Approximate values from a learned model for known or invented materials (not first-principles results).

With ML-r2SCAN meta-GGA, we obtain for an isolated Ba solute atom in A15 W an E_sol relative to the pure solute element of 7.35 eV.
Calculations on Au(111)/BaF2(110) with ML-r2SCAN+rVV10 (remark: this method failed a lab check) yield a reversible work per unit area to separate the interface into two free surfaces of 0.38 J/m2.
With ML-r2SCAN meta-GGA, we obtain for Rb3Ca2NiF9 (P-1, triclinic) a conduction-band effective mass of 29 m_0.
With ML-HSE06 with spin–orbit coupling, we obtain for the InP/GaAs1−xSbx (x = 0.875) heterojunction (substrate: InP(001)) (remark: this method failed a lab check) a conduction band offset ΔE_c (positive if lower in InP) of 0.45 eV.
With ML-HSE06 hybrid DFT, we obtain for Na4Mg12AlHg7 (Pmma, orthorhombic) an estimated band gap of 0.00 eV.
With ML-r2SCAN+rVV10, we obtain for ITZO glass (Zn:Sn:In = 41:40:19) (remark: a learned potential made the glass) a formation energy per atom of -1.70 eV per atom.
With ML-HSE06 hybrid DFT, we obtain for RbLuCdTe3 (Cmcm) an estimated band gap of 2.19 eV.
Calculations on the (10-12) surface of KRh3O6 (P63/m) with ML-r2SCAN meta-GGA yield a surface energy γ of 0.90 J/m2.
Calculations on an isolated Ga solute atom in Sb (R-3m, rhombohedral) with ML-r2SCAN+rVV10 yield an E_sol relative to the pure solute element of 0.24 eV.
Calculations on HfV2O7(100) (C2, monoclinic) (from the bulk band edges) with ML-r2SCAN meta-GGA yield a VBM depth below vacuum of 8.81 eV.
Calculations on KScGeSe3 (P-3, trigonal) with ML-HSE06 hybrid DFT yield an estimated band gap of 1.78 eV.
With ML-HSE06 hybrid DFT, we obtain for Li2NbCl6 (Pmmn, orthorhombic) an ε_inf of 3.38.
Calculations on Cd2HfO4 (Fd-3m, cubic) with ML-r2SCAN+rVV10 yield an estimated band gap of 2.32 eV.
With ML-HSE06 hybrid DFT, we obtain for BiNbO4 (C2/c, monoclinic) an estimated band gap of 3.78 eV.
With ML-HSE06 with spin–orbit coupling, we obtain for the InxGa1−xAs (x = 0.1875)/AlAs heterojunction (substrate: GaAs(110)) (remark: this method failed a lab check) a valence band offset ΔE_v (positive if lower in AlAs) of 0.68 eV.
With ML-HSE06 hybrid DFT, we obtain for C2H2O4Sn (P212121) an estimated band gap of 4.80 eV.
Calculations on Pt2ZrFe9 (R-3m, rhombohedral) with ML-r2SCAN meta-GGA yield a plasma frequency ω_p of 3.50 eV.
Calculations on I4/mmm WSi2(110) on I4/mmm Nd2O2Te(103) with ML-r2SCAN+rVV10 with HSE06 band edges (remark: this method failed a lab check; 4f levels left out) yield an n-type barrier height of 0.89 eV.
Calculations on Fr2TlYBr6 (Fm-3m, cubic) with ML-r2SCAN+rVV10 yield an effective mass of a hole (m*_h) of 0.70 m_0.
With ML-r2SCAN meta-GGA, we obtain for non-crystalline Co-Ta-Hf (23 at.% Ta and 15 at.% Hf, balance Co) (remark: a learned potential made the glass) a density of 12.66 g/cm3.
Calculations on BeBaS2 (Pna2_1, orthorhombic) with ML-r2SCAN+rVV10 yield a shear modulus μ of 26.9 GPa.
Calculations on hydrogen at an interstitial site in InAsSe3 (C2/m, monoclinic) (at the chemical potential limit most favorable to the defect) with ML-r2SCAN+rVV10 with HSE06 band edges (remark: further charges may be stable) yield a defect formation energy E^f for a mid-gap Fermi level of 0.77 eV.
Calculations on a neutral Ta vacancy in LaTaC2 (Pnma) (Ta-rich) with ML-r2SCAN meta-GGA yield an energy of formation of 5.46 eV.
With ML-HSE06 hybrid DFT, we obtain for CsAmSi3W2O16 (P-1, triclinic) (remark: without LO-TO splitting) a highest optical phonon frequency at Γ of 1186 cm-1.
Calculations on GaS2(100) (Pa-3, cubic) with ML-r2SCAN meta-GGA yield a vacuum work function of 5.33 eV.
Calculations on Te-Ge-Si glass (12 at.% Ge and 9 at.% Si, balance Te) with ML-r2SCAN+rVV10 (remark: a learned potential made the glass) yield a density of 5.21 g/cm3.
With an ML model of an optimally tuned hybrid with spin-orbit coupling, we obtain for KSbTeO6 (P-31c, trigonal) an estimated band gap of 6.13 eV.
With ML-r2SCAN+rVV10 with HSE06 band edges, we obtain for I41/a CaWO4(001) on Pca21 HfO2(100) a valence band offset ΔE_v (positive if lower in HfO2) of -0.48 eV.
With ML-r2SCAN meta-GGA, we obtain for Tc-doped Ta at 500 K a free energy of grain boundary segregation of -0.20 eV.
With ML-r2SCAN meta-GGA, we obtain for a crystalline HfPtC2/a-HfO2 gate stack, interfacial oxygen 7 nm⁻² (remark: a learned potential made the glass) an unrelaxed interfacial separation energy per unit area of 2.88 J/m2.
With ML-r2SCAN+rVV10 with HSE06 band edges, we obtain for the AlGaAs2(001) [P-4m2] [zincblende (100)]/LaSb5O12(10-14) [R-3m] heterojunction a valence band offset ΔE_v (positive if lower in LaSb5O12) of 2.94 eV.
Calculations on an isolated Sc solute atom in Ir (Fm-3m, cubic) with ML-r2SCAN meta-GGA yield an E_sol relative to the pure solute element of -2.41 eV.